Estimated by a model fitted to DFT

Crystal	System	Method	Binding energy, neutral complex from neutral partners [eV]
α-quartz SiO2	nearest-neighbor pair of Mg on the Si site and Ca in place of one Si atom	ML-predicted HSE06	3.9